Estimates for ideal, clean interfaces

We ran surrogate r²SCAN+rVV10 on a hexagonal C (0001)/rock-salt LuN (100) stack (remark: this method failed a lab check: work of separation) and found that its ideal work of separation is 0.47 J/m2.
We ran surrogate r²SCAN+rVV10 on a cubic LiZn (111)/tetragonal FePt (100) stack and found that its ideal work of separation is 3.07 J/m2.
We ran surrogate r²SCAN+rVV10 on an orthorhombic FeAl6 (111)/cubic ZrRu (110) stack and found that its ideal work of separation is 3.68 J/m2.
We ran surrogate r²SCAN+rVV10 on an orthorhombic SrGa2Te4 (010)/rhombohedral NaLuS2 (0001) stack and found that its ideal work of separation is 0.81 J/m2.
When a fcc Th (100)/tetragonal Mo2B (001) stack is calculated with surrogate r²SCAN+rVV10, the ideal work of separation is 3.34 J/m2.
When a hexagonal Ho (0001)/cubic BaS (100) stack is calculated with surrogate r²SCAN+rVV10 (remark: this method failed a lab check: work of separation), the ideal work of separation is 0.93 J/m2.
When a cubic DyH2 (110)/tetragonal MgF2 (110) stack is calculated with surrogate r²SCAN+rVV10 (remark: this method failed a lab check: work of separation), the ideal work of separation is 0.9 J/m2.
We ran surrogate r²SCAN+rVV10 on a bcc W (100)/hexagonal BaAg5 (0001) stack and found that its ideal work of separation is 2.86 J/m2.